Surrogate-model predictions

{"formula": "monoclinic HfO₂", "case": "cobalt–copper complex (Coᵢ–Cuᵢ)", "xc": "estimated HSE06", "remark": "shallow levels aren't counted", "ε(2+/+) − Ev [eV]": 3.87}
{"formula": "alpha-quartz SiO2", "sg": "P3221", "case": "Al on Si's site next to Cu on Si's site", "xc": "ML-HSE06", "remark": "shallow levels aren't counted", "ε(0/-) − Ev [eV]": 1.58}
{"formula": "GaN (gallium nitride)", "case": "potassium–zinc complex (K_Ga–Zn_Ga)", "xc": "ML-predicted HSE06", "remark": "shallow levels aren't counted", "ε(-/2-) − Ev [eV]": 1.54}
{"formula": "β-Ga2O3", "sg": "C2/m", "case": "Te on O's site next to interstitial O", "xc": "estimated HSE06", "remark": "shallow levels aren't counted", "ε(3+/2+) − Ev [eV]": 0.95}
{"formula": "4H-SiC", "sg": "P6₃mc", "case": "bismuth–carbon complex (Bi_C–Cᵢ)", "xc": "surrogate HSE06", "remark": "shallow levels aren't counted", "ε(3+/2+) − Ev [eV]": 0.48}
{"formula": "monoclinic ZrO2", "sg": "P21/c", "case": "Be on Zr's site next to Sn on Zr's site", "xc": "surrogate HSE06", "remark": "shallow levels aren't counted", "ε(0/2-) − Ev [eV]": 1.49}
{"formula": "HfZrO4", "sg": "Pc", "case": "Sc on Hf's site next to W on Zr's site, an ordered alloy", "xc": "surrogate HSE06", "remark": "shallow levels aren't counted", "ε(+/0) − Ev [eV]": 3.31}
{"formula": "α-Al2O3", "sg": "R-3c", "case": "Be on Al's site next to P on Al's site", "xc": "ML-predicted HSE06", "remark": "shallow levels aren't counted", "ε(-/3-) − Ev [eV]": 6.5}